cubic LaPd₃(100)/cubic BaSnO₃(110) interface | ML-r2SCAN+rVV10 (remark: this method failed a lab check) | work of separation W_sep: 2.3 J/m²